formula; symmetry; case; functional; remark; result
rhombohedral Pd₂PtAu₂; R-3m; -; ML-r²SCAN; -; luminous transmittance of a 10 nm thick film 25 %
orthorhombic Ba₂Co(SeO₃)₂Cl₂; Pnnm; -; ML-r²SCAN+U and HSE06; -; total infrared intensity 5469 km/mol
interface between Ir(001) and TiO2-terminated SrTiO₃(001) (cubic perovskite structure); -; -; ML-r²SCAN+rVV10; -; interface spacing 2.0 Å
hexagonal AgMoO₂F; P6/mmm; -; ML-r²SCAN+rVV10; -; modulus of elasticity in tension 134 GPa
cubic La₂ZnAl; Fm-3m; -; ML-r²SCAN; probably metallic, and in good metals electrons carry most of the heat; glass limit of κ_lat 0.51 W/(m K)
hexagonal BN(0001) covered by orthorhombic ThS₂(001), lattice match 2; -; -; ML-r²SCAN+rVV10; -; shortest interfacial contact distance 3.1 Å
Lu3Cu3Ga8; Immm; -; ML-r²SCAN; -; imaginary part of the dielectric constant due to interband transitions at 3 eV 21
orthorhombic BiZr₂Co₆; Cmmm; -; ML-r²SCAN+rVV10; -; imaginary part of the dielectric constant due to interband transitions at 2 eV 26
Sr8As5Sb; P212121; -; ML-r²SCAN+rVV10; -; mh* (∥ c) 1.8 m_e
orthorhombic Re₃Mn₄Ge; Pmmm; -; ML-r²SCAN; -; reflectivity (450 nm) 55 %
monoclinic Fe₂GaCl₈; Cm; T = 300 K; ML-r²SCAN+U+rVV10; -; percent 4-phonon contribution to τ⁻¹ of heat-carrying phonons 17
rhombohedral TiSeS; R3m; -; ML-r²SCAN+rVV10; -; imaginary part of the dielectric constant due to interband transitions at 1.5 eV 19